Machine-learning estimates, not calculations

Within ML-predicted HSE06, a Zn_C substitution paired with a Cl atom at an interstitial site in diamond is found to have a fixed-charge binding energy (q = 0) of 3.51 eV.

The Cu-on-Zr substitution in the first coordination shell of one Mg atom in place of a host Zr atom in monoclinic ZrO2 in P21/c was studied in ML-predicted HSE06, where its binding energy (positive if they attract) (Fermi level at the host's own trapped hole's level) equals 0.48 eV.

A complex of one F atom in an interstitial position and Si at a site normally held by Ga at nearest-neighbour separation in zinc-blende GaAs was studied in ML-predicted HSE06, where its neutral binding energy equals 1.74 eV.

Within ML-predicted HSE06, a single O vacancy and one Nb atom in place of a host Be atom side by side in wurtzite BeO is found to have a binding energy of the +1 complex of 2.36 eV.

Within estimated HSE06, the 1NN complex of substitutional C on the O site with the O_i defect in α-quartz SiO2 in P3221 is found to have a binding energy of the complex formed via C_O(0) + O_i(-2) → C_O–O_i(-2) of 1.39 eV.

Cr on the Si site beside substitutional B on the C sublattice in 4H-SiC in P63mc was studied in estimated HSE06, where its stabilization energy of the pair in B_C(-1) + Cr_Si(0) → B_C–Cr_Si(-1) equals 0.15 eV.

Within ML-HSE06, As on O's site next to Nb on Hf's site in monoclinic HfO2 in P21/c is found to have a binding energy (positive if they attract) (As_O(-1) + Nb_Hf(-1) → As_O–Nb_Hf(-2)) of 0.32 eV.

Cu on Ga's site next to Mg on Ga's site in wurtzite GaN was studied in surrogate HSE06, where its pair binding energy at total charge 0 equals 0.37 eV.

Nitrogen at an oxygen site paired with substitutional antimony on the silicon sublattice in zircon, ZrSiO4 was studied in ML-predicted HSE06, where its reaction energy gain for N_O(0) + Sb_Si(+1) → N_O–Sb_Si(+1) equals 0.37 eV.

P on O's site next to interstitial Cu in alpha-Al2O3 in R-3c was studied in ML-estimated HSE06, where its neutral-state association energy equals 5.37 eV.

One Be atom in place of a host Ti atom immediately neighbouring one Sn atom in place of a host Sr atom in tetragonal SrTiO3 in I4/mcm was studied in estimated HSE06, where its binding energy (positive if they attract) (between neutral defects) equals 3.91 eV.

The In_Zr-La_Zr complex in HfZrO4 in Pc (an ordered alloy) was studied in surrogate HSE06, where its stabilization energy of the pair in In_Zr(-1) + La_Zr(-1) → In_Zr–La_Zr(-2) equals -0.1 eV.

The nearest-neighbour configuration of Mg at a site normally held by In and an extra Be atom between lattice sites in zinc-blende InP was studied in ML-predicted HSE06, where its complex binding energy for total charge +1 equals 0.92 eV.

Interstitial Be next to interstitial Fe in diamond cubic Si in Fd-3m was studied in estimated HSE06, where its pair binding energy (Be_i(0) + Fe_i(0) → Be_i–Fe_i(0)) equals 0.63 eV.

Substitutional Ti on the In site and one Be atom in place of a host In atom on neighbouring sites in bixbyite In2O3 in Ia-3 was studied in ML-predicted HSE06, where its reaction energy gain for Be_In(+1) + Ti_In(+1) → Be_In–Ti_In(+2) equals -0.02 eV.

Substitutional S on the O site adjacent to Mo substituting for Ti in anatase TiO2 was studied in ML-estimated HSE06, where its binding energy (positive if they attract) (Fermi level at the conduction band's bottom) equals 0.15 eV.